A fitted model's guesses for possibly hypothetical materials:

cubic O32Ra7Sr25 (Pm-3m, #221)
functional: ML-LDA
estimated band gap: 2.46 eV

monolayer arsenene on CuZn(110)
functional: ML-r2SCAN+rVV10
work of adhesion W_adh for rigid separation: 0.86 J/m2